Formula  Space group  System  Functional  Result
Ba3Y2UP6  P212121  at 300 K  ML-r2SCAN+rVV10  lattice thermal conductivity without isotope scattering 3.21 W/m·K
NaLa2GaSe2S3  C2  -  ML-r2SCAN  lattice contribution to the thermal conductivity at 300 K (directional average, single isotope per element, r2SCAN + BTE) 1.09 W/m·K